a-Si<sub>0.85</sub>Al<sub>0.15</sub>O<sub>0.63</sub>N<sub>0.87</sub>
functional: ML-r2SCAN+rVV10
remark: a learned potential made the glass
mass density: 2.86 g cm⁻³

Rb<sub>2</sub>NbOI<sub>5</sub> in F-43m
functional: ML-r2SCAN+rVV10
hole effective mass m<sub>p</sub>*: 0.86 m0